Estimated by a model fitted to DFT

According to estimated HSE06 hybrid DFT, the Lu$_{Zr}$–Ti$_{Zr}$ complex in monoclinic ZrO$_{2}$ in P2$_{1}$/c has a binding energy (positive if they attract) (Lu_Zr(-1) + Ti_Zr(0) → Lu_Zr–Ti_Zr(-1)) of 0.15 eV.